Surrogate-model predictions for real and hypothetical materials (not simulated directly):

Crystal & Symmetry & Method & Intrinsic resistivity at 300 K [micro-ohm cm] \\
\hline
Mn$_5$Rh$_4$ & I4/mmm, No. 139 & ML-DFT-PBEsol & 29.1 \\
AgZnIn & P3m1, No. 156 & ML-DFT-r2SCAN & 9.2 \\
LaHf4VGe2N5 & P63/mmc & ML-DFT-r2SCAN & 53 \\
La$_4$Pd$_7$Pt$_5$Au & I4/m, No. 87 & ML-DFT-r2SCAN & 32.6 \\
SrCo2Si2 & I4/mmm & ML-DFT-r2SCAN & 14.6 \\
CaScAg$_2$Ge & C2/c, No. 15 & ML-DFT-r2SCAN & 51 \\
Mn6Al3SiGe & Cm & ML-DFT-PBEsol & 100 \\
MnB$_3$ & I4/mmm, No. 139 & ML-DFT-PBEsol & 24.8 \\
Dy4Bi3Se & I4/mmm & ML-DFT-r2SCAN & 28.4 \\
La$_2$CuSi$_{10}$Ni$_3$B & I4$_1$22, No. 98 & ML-DFT-r2SCAN & 37.6 \\
Au2Cd & P63/mmc & ML-DFT-r2SCAN & 8.6 \\
V$_3$GeSb$_2$ & Cmcm, No. 63 & ML-DFT-r2SCAN & 82 \\
Sn5Bi6 & R-3m & ML-DFT-r2SCAN & 28.8 \\
Tb$_3$Ag$_4$Sn$_2$Ge$_2$ & Immm, No. 71 & ML-DFT-r2SCAN & 28.2 \\
Y$_5$MgRh$_6$ & Immm, No. 71 & ML-DFT-r2SCAN & 8.3 \\
YMg$_8$Zn$_5$Cu$_4$ & Cmcm, No. 63 & ML-DFT-r2SCAN & 18.0 \\